Machine-learning estimates, not calculations

ML-predicted HSE06 gives Y substituting for B next to a Cr interstitial in zinc-blende BAs (remark: shallow levels aren't counted) a transition level below conduction band (+1/0) of 0.63 eV. ML-estimated HSE06 gives a complex of substitutional S on the O site and Re occupying one Al site at nearest-neighbour separation in θ-Al2O3 [C2/m] (remark: shallow levels aren't counted) a depth of the +1/0 level below the CBM of 2.68 eV. estimated r2SCAN predicts that Cr migration by the interstitial mechanism in HfO2 [Pca21] (polar orthorhombic, charge +6) has a migration barrier of 2.32 eV. ML-estimated HSE06 predicts that Co at an interstitial site as a nearest neighbour of interstitial Zn in zincite (ZnO) has a fixed-charge binding energy (q = +3) of -0.82 eV. surrogate HSE06 gives the Mn_i defect adjacent to an extra N atom between lattice sites in diamond cubic Si [Fd-3m] a binding energy for Mn_i(+1) + N_i(0) → Mn_i–N_i(+1) of 2.12 eV. estimated HSE06 gives the Cl interstitial directly beside As occupying one O site in rutile GeO2 a binding energy for E_F pinned at mid-gap of 0.75 eV. ML-estimated HSE06 gives the Na_Zr-Ti_Hf complex in HfZrO4 [Pc] (an ordered alloy) (remark: shallow levels aren't counted) a E(-1/-3) − E_VBM of 1.65 eV. estimated HSE06 predicts that a complex of a Hf_Ti substitution and lanthanum at a titanium site in anatase TiO2 has a binding energy evaluated at mid-gap of -0.08 eV. ML-predicted HSE06 predicts that the Se_O-Ti_Ga complex in β-Ga2O3 [C2/m] has a reaction energy gain for Se_O(0) + Ti_Ga(+1) → Se_O–Ti_Ga(+1) of -0.17 eV. estimated HSE06 gives a chlorine atom occupying a carbon site paired with selenium at a carbon site in 4H-SiC [P63mc] (remark: shallow levels aren't counted) a thermodynamic charge transition level (+1/0) from the valence band of 2.78 eV. ML-estimated r2SCAN predicts that Ge on interstitial sites, q = 0 in ZnSe (zinc-blende) has an activation energy for migration of 0.59 eV. ML-predicted HSE06 predicts that a complex of Br on the N sublattice and B occupying one Ga site at nearest-neighbour separation in wurtzite GaN has a pair binding energy (B_Ga(0) + Br_N(+2) → B_Ga–Br_N(+2)) of 1.09 eV. ML-HSE06 predicts that S interstitial with charge 0 in hafnon, HfSiO4 has a rate-limiting migration barrier of 0.53 eV. ML-predicted HSE06 gives the As_N substitutional defect and Mg at a site normally held by Al side by side in wurtzite AlN an energy lowering upon pairing, As_N(+3) + Mg_Al(0) → As_N–Mg_Al(+3) of 2.3 eV. surrogate HSE06 predicts that the first-neighbour pair formed by Sn substituting for Mo and Na on the Mo sublattice in bulk 2H-MoS2 has a neutral binding energy of 0.84 eV. surrogate HSE06 predicts that N on S's site next to P on S's site in 2H-WS2 (remark: shallow levels aren't counted) has a ε(0/-1) − E_V of 0.46 eV. ML-HSE06 predicts that the nearest-neighbour pair of the Ag_B substitutional defect and Mg on the B sublattice in hexagonal BN has a binding energy of the -2 complex of 0.4 eV. surrogate HSE06 predicts that Mo on Zr's site next to interstitial O in monoclinic ZrO2 (remark: shallow levels aren't counted) has a ε(-1/-2) referenced to the valence band edge of 3.85 eV. surrogate HSE06 predicts that P on Al's site next to a vacancy of Al in zinc-blende AlAs [F-43m] (remark: shallow levels aren't counted) has a -1/-2 transition level relative to the CBM (downward) of 0.07 eV. ML-HSE06 predicts that the Ga_Si-Lu_Si pair in α-quartz SiO2 has a stabilization energy of the pair in Ga_Si(0) + Lu_Si(0) → Ga_Si–Lu_Si(0) of 1.05 eV. ML-predicted HSE06 predicts that the Mn_Ga-Sn_Ga complex in zinc-blende GaAs has a binding energy for Mn_Ga(0) + Sn_Ga(+1) → Mn_Ga–Sn_Ga(+1) of 0.1 eV. ML-predicted HSE06 gives the nearest-neighbour pair of a single Mg atom replacing In and the Ca-on-In substitution in zinc-blende InP [F-43m] a complex binding energy for total charge -2 of -0.31 eV. ML-estimated HSE06 gives the S interstitial with charge +2 in Y2O3 [Ia-3] (bixbyite) a hopping barrier for long-range diffusion of 1.75 eV. ML-estimated HSE06 predicts that a nearest-neighbor pair of a Li atom at an interstitial site and a missing N atom in orthorhombic Si2N2O (remark: shallow levels aren't counted) has a +2/+1 ionization level above the VBM of 1.85 eV. surrogate HSE06 predicts that a complex of Al substituting for C and the Ag_C substitutional defect at nearest-neighbour separation in diamond (remark: shallow levels aren't counted) has an energy of the +2/+1 transition below the conduction band bottom of 4.82 eV. ML-HSE06 predicts that Ca on the Ga site paired with Zr substituting for In in InGaZnO4 [P2/m] (an ordered alloy) (remark: shallow levels aren't counted) has a thermodynamic charge transition level (+1/0) from the valence band of 0.28 eV. ML-estimated r2SCAN gives As migration by the interstitial mechanism in SnO2 [P42/mnm] (rutile, charge +1) an activation energy for migration of 0.79 eV.